Neural-network predictions for known or invented materials:

Formula & Symmetry & Theory & K_0 [GPa] \\
\hline
LaBiTe4S & Pnma & ML-r2SCAN & 29.5 \\
Li8O13S3 & #226 & ML-r2SCAN & 53 \\
CsF & I4/m & ML-r2SCAN+rVV10 & 28.1 \\
ordered Sr0.5Ca1.5LaTaN4 & #13 & ML-r2SCAN & 98 \\
Cd13Sb9 & #166 & ML-r2SCAN+rVV10 & 43.6 \\
InV5 & #65 & ML-r2SCAN & 123 \\
Mo2O6Pd & #2 & ML-r2SCAN+U & 72 \\
C18H8B2N4Ga4 & #4 & ML-r2SCAN+rVV10 & 26.3 \\
Ga3TaZn3 & #166 & ML-r2SCAN & 110 \\
BaCa4YMg13Cd6 & P4mm & ML-r2SCAN & 35.9 \\
ordered Ta0.5Nb0.5SiAs & #99 & ML-r2SCAN & 165 \\
Rh2Mg3 & R-3m & ML-r2SCAN+rVV10 & 99 \\
ReRu2Sn & #160 & ML-r2SCAN & 254 \\
Ag3Ba8Ge3Rh9V & #6 & ML-r2SCAN & 53 \\
CeMgSn2 & I-42m & ML-r2SCAN & 53 \\
In4La3Nb4Rh4Sc3 & #12 & ML-r2SCAN & 94 \\